Machine-learning estimates, not calculations

Crystal; Theory; Work of separation [J m-2]
NbRu(101) (P4/mmm) with a MgPd(110) (Pm3̄m) overlayer; ML-estimated r2SCAN+rVV10; 3.6